ML-HSE06 hybrid DFT gives Mg3FePt2Br12 (space group Pmc21) an estimated E_gap of 2.21 eV.
ML-r²SCAN and r²SCAN+rVV10 predicts that CsB5S6(SH)4·2H2O (space group Aea2) has an electronic dielectric constant of 3.13.
ML-r2SCAN meta-GGA gives K2Ga3V2B4N4 (space group P-6m2) an estimated E_gap of 0.00 eV.
ML-r²SCAN with HSE06 band edges gives a MnAs/c-BN (001) Schottky contact (remark: this method failed a lab check) an n-type barrier height of 3.23 eV.